Approximate values from a learned model (not calculations):

- Al4SiAg (C2/c): ML-r²SCAN direction-averaged coefficient of linear thermal expansion (CLTE) at 300 K 17 ppm/°C